{"formula": "BaHfN2", "sg": "P4/nmm", "case": "Nb on Hf's site", "xc": "ML-HSE06", "remark": "further charges may be stable", "(+/0) charge transition level above the VBM [eV]": 2.15}
{"formula": "Ba2Sc2Te5", "sg": "Pnma", "case": "Sc and Ba on each other's sites, charge: 0", "xc": "ML-r²SCAN+rVV10", "total energy change on exchanging the positions of two nearby atoms [eV]": 2.08}